| crystal | symmetry | theory | predicted band gap with spin-orbit coupling [eV] |
|---|---|---|---|
| KAg2OsBr8 | P-1 | ML-r2SCAN+rVV10 | 0.01 |
| PbTa2S6 | R-3m | ML-r2SCANh | 0.90 |
| Ba8AgAu5 | I-4 | ML-r2SCAN | 0.00 |
| Cu3TaO4 | C2/c | ML-r2SCAN | 1.23 |
| K2CdZnP2 | P-6m2 | ML-HSE06 | 1.16 |
| Am7Bi3N2 | I4/mmm | ML-r2SCAN+rVV10 | 0.00 |
| Ca5PtZn4 | P4/mmm | ML-r2SCAN | 0.00 |
| MgRhPt2Si | Cm | ML-r2SCAN | 0.00 |
| MnCrSe4 | C2/m | ML-r2SCAN+rVV10 | 0.01 |
| Zr4Sb2NTe | P2/m | ML-r2SCAN+rVV10 | 0.00 |
| KYbGeS4 | P21 | ML-HSE06 | 2.03 |
| Ba6La2Se3O18 | Immm | ML-r2SCAN | 3.03 |
| IrRh5Zn6 | Cmmm | ML-r2SCAN | 0.00 |
| NpO2(NO3) | Imm2 | ML-r2SCAN+rVV10 | 1.31 |
| C3H10Cl2S2Pt | Pbcm | ML-r2SCAN+rVV10 | 2.26 |
| RbGaPo2 | C2/c | ML-HSE06 | 0.80 |